{"compound": "Hg in Cu at 600 K", "method": "ML-r2SCAN meta-GGA", "intergranular segregation free energy [eV]": -0.53}
{"compound": "ML GaTe/Ta(110)", "method": "ML-r2SCAN+rVV10", "ideal work of separation (unrelaxed) [J/m^2]": 1.58}